AgMn₂InTe₄ (space group Aea2) by ML-HSE06 => electronic permittivity 7.14
Cd₆HfS₈ (space group Fm3̄m) by ML-HSE06 => electronic permittivity 6.90